A fitted model's guesses for materials that may not exist (not simulated directly).

AlP(110) [F-43m] grown on GaSe(0001) [P-6m2] was studied in ML-r²SCAN+rVV10 with HSE06 band edges, where its E_v(film) - E_v(substrate) equals -0.72 eV.
orthorhombic CaCuS2SeY (Cmcm, no. 63) was studied in ML-r²SCAN, where its estimated band-gap energy equals 1.47 eV.
Within ML-r²SCAN+rVV10, monolayer Sb2Te3 on Co(0001) is found to have an unrelaxed work of separation W_sep of 1.46 J/m^2.
rhombohedral RhY3Zn8 (R3m, no. 160) was studied in ML-r²SCAN, where its r2SCAN plasma frequency equals 2.55 eV.
Within ML-r²SCAN+rVV10, a Nb(110) contact to 1L-α-In2Se3 (octahedral In down) is found to have an unrelaxed work of separation W_sep of 5.91 J/m^2.
A S self-interstitial (S_i) in orthorhombic S3SrZn2 (Imm2, no. 44) (in the growth that favours it most) was studied in ML-r²SCAN with HSE06 band edges (remark: further charges may be stable), where its defect formation enthalpy with the Fermi energy at midgap equals 0.89 eV.
Within ML-r²SCAN, orthorhombic Ba2H16HfSr2Th (Immm, no. 71) (remark: without LO-TO splitting) is found to have a maximum zone-center phonon frequency (no LO-TO splitting) of 1470 1/cm.
The (001) surface of Hf17Te18 (P4mm) was studied in ML-r²SCAN, where its CO adsorption energy (r2SCAN) equals -0.47 eV.
Within ML-r²SCAN+U+rVV10, K2TlMnCl8 (C2/m) is found to have an average electron effective mass of 4.3 m_0.
Within ML-r²SCAN+rVV10, tetragonal As2CuSr (P4/nmm, no. 129) is found to have an E_form of -0.70 eV atom⁻¹.
amorphous Si65Ta21Na14 oxynitride with 14% N was studied in ML-r²SCAN+rVV10 (remark: a learned potential made the glass), where its formation energy per atom (E_form) equals -2.63 eV atom⁻¹.
ZrRu2 in contact with Si(001), with segregated Ge was studied in ML-r²SCAN, where its γ_int equals -0.12 J/m^2.
Within ML-HSE, C at the P position (C_P) in orthorhombic Ca5In2P6 (Amm2, no. 38) (remark: further charges may be stable) is found to have an acceptor level (0/−) above E_v of 0.43 eV.
Within ML-r²SCAN, monoclinic CuNi4Pt16Zn (C2/m, no. 12) is found to have a plasma frequency ω_p of 4.11 eV.
Within ML-r²SCAN+rVV10 with HSE06 band edges, the Tm(10-10) [P63/mmc]/BeO2H2(011) [P212121] interface (remark: this method failed a lab check; 4f levels left out) is found to have a Schottky barrier Φ_n of 1.66 eV.
triclinic BrClF4Na2Pb2 (P-1, no. 2) was studied in ML-r²SCAN, where its high-frequency relative permittivity equals 3.19.
MgNiRuAl (F-43m) was studied in ML-r²SCAN, where its estimated band-gap energy equals 0.00 eV.
Within ML-r²SCAN+rVV10, GaCr3As (P-4m2) is found to have an estimated band-gap energy of 0.00 eV.
tetragonal InSb3Te6 (I-42m, no. 121) was studied in ML-HSE06 + spin-orbit coupling, where its hole eff. mass equals 0.293 m_0.
Within ML-HSE06 + spin-orbit coupling, Si0.125Ge0.875/Si0.96875Ge0.03125 on Si0.625Ge0.375(001) (remark: this method failed a lab check) is found to have an E_c(second layer) - E_c(first layer) of -0.55 eV.
a-Ge13As19Se42S26 was studied in ML-r²SCAN+D3 (remark: a learned potential made the glass), where its formation energy per atom (ΔE_f) equals -0.10 eV atom⁻¹.
Within ML-r²SCAN, W70Mo8B22 metallic glass (remark: a learned potential made the glass) is found to have a formation energy per atom (E_form) of 0.19 eV atom⁻¹.
orthorhombic BaLa2Se2Te2 (Cccm, no. 66) was studied in ML-HSE, where its estimated band-gap energy equals 1.82 eV.
Y5Mg5GaGeRu4 (R-3) was studied in ML-r²SCAN, where its compression modulus equals 82 GPa.
Within ML-r²SCAN, the (10-10) facet of hexagonal Co6GeMo (P-6m2, no. 187) is found to have a CO adsorption energy (r2SCAN) of -1.95 eV.
RhTe in contact with Si(110) was studied in ML-r²SCAN with HSE06 band edges (remark: this method failed a lab check), where its Schottky barrier Φ_n equals 0.56 eV.
Within ML-r²SCAN+rVV10, Pt3Sn(111) on HfN(110) (remark: this method failed a lab check) is found to have a W_sep of 3.67 J/m^2.
The (010) surface of Rb8Ag8Bi7RhCl40 (P-1) was studied in ML-r²SCAN, where its surface energy equals 0.15 J/m^2.
Within ML-r²SCAN+U, rhombohedral F6PdTi (R-3, no. 148) (at 300 K) is found to have a phonon thermal conductivity of the isotopically pure crystal of 5.2 W m⁻¹ K⁻¹.
Within ML-r²SCAN, Sn2GeRuS4 (Cc) is found to have a shear elastic modulus of 36.6 GPa.
The (100) facet of cubic AlGa26N27 (Fm-3m, no. 225) was studied in ML-r²SCAN, where its surface energy equals 1.02 J/m^2.
tetragonal NiO2Zn (P4/m, no. 83) was studied in ML-HSE, where its static relative permittivity equals 8.8.